Surrogate-model predictions

At the ML-r2SCAN+rVV10 level, TaN(11-20) [P-6m2]/CoSn(20-21) shows a work of separation of 3.1 J/m².

At the ML-r2SCAN+rVV10 level, Mo₂C(010)/TcP₃(100) (remark: this method failed a lab check: work of separation) shows a work of separation of 3.58 J/m².